1. Sc5CoRh4 in P4/mmm: ML-r²SCAN plasma frequency 3.62 eV